# A fitted model's guesses for possibly hypothetical materials (not first-principles results)

Q: What does ML-r2SCAN+rVV10 give for a-Al78H9Mg13 (mass density 2.014 g cm⁻³) (remark: a learned potential made the glass)?
A: The tensile modulus is 75 GPa.

Q: What does ML-r2SCAN give for the (001) surface of calcium pyroborate (Ca2B2O5) (space group P21/c, #14)?
A: The ionisation energy is 6.1 eV.

Q: What does ML-r2SCAN give for a neutral missing Si atom in lanthanum rhodium silicide La3Rh4Si4 (space group Immm, #71) (Si-rich)?
A: The formation enthalpy is 2.5 eV.

Task: estimate the ML-r2SCAN with HSE06 band edges result for a missing P atom in lithium magnesium aluminum phosphide LiMgAlP2 (space group I-4, #82) (remark: further charges may be stable).
Answer: acceptor level (-1/0) above Ev 2.0 eV

Task: estimate the ML-r2SCAN+rVV10 result for C6H20I4Gd2O2Pb (space group P21/c).
Answer: mh* 1.3 m₀

Task: estimate the ML-r2SCAN+rVV10 result for a-H47Hf44N9 (mass density 2.221 g cm⁻³) (remark: a learned potential made the glass).
Answer: formation energy relative to the pure elements -0.6 eV/atom

Q: What does ML-r2SCANh give for the magnesium titanium manganese oxide MgTi6Mn3O16 (space group P63mc, #186)?
A: The formation energy is -3.1 eV/atom.

Task: estimate the ML-r2SCAN result for (NH4)2In2Al2P4O16(OH)2 (space group P-1) (remark: without LO-TO splitting).
Answer: highest phonon wavenumber at q = 0 (without LO–TO splitting) 3544 cm^-1